Fm-3m ZrN(100) on Pnma BaSiO3(001) / ML-r2SCAN+rVV10 (remark: this method failed a lab check) / work of separation 0.7 J/m²
hexagonal yttrium disilicide (11-20)/Bi4Se3 (0001) / ML-r2SCAN+rVV10 (remark: this method failed a lab check) / work of separation 0.6 J/m²
SnSb2Te4 (0001)/yttrium dititanate (110) / ML-r2SCAN+rVV10 (remark: this method failed a lab check) / work of separation 0.3 J/m²
P42/mnm RuO2(110) on Pnnm CaCl2(110) / ML-r2SCAN+rVV10 (remark: this method failed a lab check) / work of separation 0.9 J/m²
copper (111)/calcium fluoride (111) / ML-r2SCAN+rVV10 (remark: this method failed a lab check) / work of separation 0.5 J/m²
BaAu2P4 (001)/magnesium oxide (100) / ML-r2SCAN+rVV10 (remark: this method failed a lab check) / work of separation 0.5 J/m²
gold (111)/strontium titanate (100) / ML-r2SCAN+rVV10 (remark: this method failed a lab check) / work of separation 0.9 J/m²
P-3m1 HfS2(0001) on Pnma Sr2Sn(100) / ML-r2SCAN+rVV10 (remark: this method failed a lab check) / work of separation 1.0 J/m²